ML estimates for possibly hypothetical materials:

- AlCrS3 (aluminum chromium sulfide) in Cmc21: ML-r2SCAN+rVV10 enthalpy of formation -1.1 eV per atom